amorphous Nb86Hf14 oxide
functional: ML-r²SCAN with HSE06's shift
remark: a learned potential made the glass; this method failed a lab check
estimated Tauc bandgap Eg: 4.19 eV

tetragonal Ag3Mg5(321) surface in #140
functional: ML-r²SCAN
workfunction: 3.84 eV